## ordered Zn₀.₇₅Cd₀.₂₅SiN₂ (P2/c), for T = 300 K
ML-r2SCAN results
lattice thermal conductivity (c): 16.5 W/(m K)

## Ca₃AlP₃ (Pnma), for T = 300 K
ML-r2SCAN+rVV10 results
lattice thermal conductivity (c): 2.63 W/(m K)

## Zr₃MoN₆ (Cmc2₁), for T = 300 K
ML-r2SCAN results
lattice thermal conductivity (c): 7.8 W/(m K)

## Pr3Y4Te4At6Ir (Pbca), at 300 K
ML-r2SCAN+rVV10 results
lattice thermal conductivity (c): 0.62 W/(m K)

## Li₂CdGeO₄ (Pc), for T = 300 K
ML-r2SCAN results
lattice thermal conductivity (c): 6.8 W/(m K)

## Mg₃VPm₄ (P2/c), for T = 300 K
ML-r2SCAN+U results
lattice thermal conductivity (c): 2.09 W/(m K)

## AgCu₂SbS₄ (I4̄2m), for T = 300 K
ML-r2SCAN results
lattice thermal conductivity (c): 1.28 W/(m K)

## HoAsO₄ (I4₁/amd), for T = 300 K
ML-r2SCAN results
lattice thermal conductivity (c): 13.6 W/(m K)

## Al2TeSe (P-6m2), at 300 K
ML-r2SCAN+rVV10 results
lattice thermal conductivity (c): 1.20 W/(m K)

## SrMgV₂Si₂O₈ (P1̄), for T = 300 K
ML-r2SCAN+U results
lattice thermal conductivity (c): 4.8 W/(m K)

## CaZn₂F₆ (Pm), for T = 300 K
ML-r2SCAN results
lattice thermal conductivity (c): 2.50 W/(m K)

## K₂MnF₄ (P2₁/c), for T = 300 K
ML-r2SCAN results
lattice thermal conductivity (c): 1.07 W/(m K)

## HgBaTe₂ (R3m), for T = 300 K
ML-r2SCAN+rVV10 results
lattice thermal conductivity (c): 0.52 W/(m K)

## VCr₄Sb₃Ru₃O₂₁ (P4₂nm), for T = 300 K
ML-r2SCAN+U results
lattice thermal conductivity (c): 30.4 W/(m K)

## K₂NaAlO₃ (Cmme), for T = 300 K
ML-r2SCAN results
lattice thermal conductivity (c): 3.33 W/(m K)

## RbGdS₂ (R3̄m), for T = 300 K
ML-r2SCAN+rVV10 results
lattice thermal conductivity (c): 2.81 W/(m K)

## Ba₂FeCrAsO₃ (P4/nmm), for T = 300 K
ML-r2SCAN results
lattice thermal conductivity (c): 2.79 W/(m K)

## C₉H₁₁NO₃S (P2₁/m), for T = 300 K
ML-r2SCAN results
lattice thermal conductivity (c): 1.49 W/(m K)

## La₂ZnMnO₆ (R3̄), for T = 300 K
ML-r2SCAN+U results
lattice thermal conductivity (c): 2.30 W/(m K)

## Rb₃VO(CO₃)(O₂)₂ (Cm), for T = 300 K
ML-r2SCAN results
lattice thermal conductivity (c): 0.75 W/(m K)

## RaBe₂As₂ (P3̄m1), for T = 300 K
ML-r2SCAN results
lattice thermal conductivity (c): 5.8 W/(m K)

## Li₂CsS₃ (Cmc2₁), for T = 300 K
ML-r2SCAN results
lattice thermal conductivity (c): 1.01 W/(m K)

## Tl₃Mo₄O₄(PO₄)₃ (P1), for T = 300 K
ML-r2SCAN+U results
lattice thermal conductivity (c): 0.54 W/(m K)

## GdCo₂O₅ (Pbam), for T = 300 K
ML-r2SCAN+U results
lattice thermal conductivity (c): 18.1 W/(m K)

## Sr₃Mn₂ZrO₉ (P6₃/mmc), for T = 300 K
ML-r2SCAN+U results
lattice thermal conductivity (c): 4.1 W/(m K)

## Li₈GeO₆ (P6₃cm), for T = 300 K
ML-r2SCAN results
lattice thermal conductivity (c): 7.5 W/(m K)

## Ca3SbN (P63/mmc), at 300 K
ML-r2SCAN+rVV10 results
lattice thermal conductivity (c): 10.3 W/(m K)

## CdInAlS₄ (Cmcm), for T = 300 K
ML-r2SCAN results
lattice thermal conductivity (c): 5.6 W/(m K)

## HfAl₂CrTe₂S₆ (I2₁2₁2₁), for T = 300 K
ML-r2SCAN results
lattice thermal conductivity (c): 1.83 W/(m K)

## AlNiO₄ (R3), for T = 300 K
ML-r2SCAN results
lattice thermal conductivity (c): 17.9 W/(m K)

## Ca₂CoO₂Cl₂ (P6₃cm), for T = 300 K
ML-r2SCAN+U results
lattice thermal conductivity (c): 1.90 W/(m K)

## MgCN₂ (P1), for T = 300 K
ML-r2SCAN results
lattice thermal conductivity (c): 16.4 W/(m K)